{"compound": "AsP3Rh4", "space_group": "#25", "method": "ML-r2SCAN", "remark": "probably metallic, and in good metals electrons carry most of the heat", "κ_min [W m-1 K-1]": 1.08}
{"compound": "La6ZrZn5", "space_group": "Cmmm", "method": "ML-r2SCAN", "remark": "probably metallic, and in good metals electrons carry most of the heat", "κ_min [W m-1 K-1]": 0.452}
{"compound": "Co7O24Si8", "space_group": "#12", "method": "ML-r2SCAN", "κ_min [W m-1 K-1]": 1.55}
{"compound": "OSb2Sr2Zn2", "space_group": "#139", "method": "ML-r2SCAN+rVV10", "κ_min [W m-1 K-1]": 0.609}
{"compound": "H6N6O5Th", "space_group": "#19", "method": "ML-r2SCAN+rVV10", "κ_min [W m-1 K-1]": 0.97}
{"compound": "Ag2Ir4Si6Zn3", "space_group": "#166", "method": "ML-r2SCAN", "remark": "probably metallic, and in good metals electrons carry most of the heat", "κ_min [W m-1 K-1]": 0.85}
{"compound": "KP7", "space_group": "#4", "method": "ML-r2SCAN", "κ_min [W m-1 K-1]": 0.551}
{"compound": "Ba4Ge2IrPtSi4", "space_group": "#115", "method": "ML-r2SCAN+rVV10", "remark": "probably metallic, and in good metals electrons carry most of the heat", "κ_min [W m-1 K-1]": 0.459}